Rough figures, taken from calculations and perturbed at random

polar orthorhombic HfO2, Y_Hf bound to a nearest-neighbour Hf vacancy with charge -5; approximate r2SCAN (remark: The r2SCAN search in the smaller supercell gave a path whose top lies 0.7 eV above this path's highest saddle in that same cell; The guest and the vacancy have formal charges of one sign, so they may repel, and be kept together only by the definition); activation energy for migration (along [0 0 1]) 2.36 eV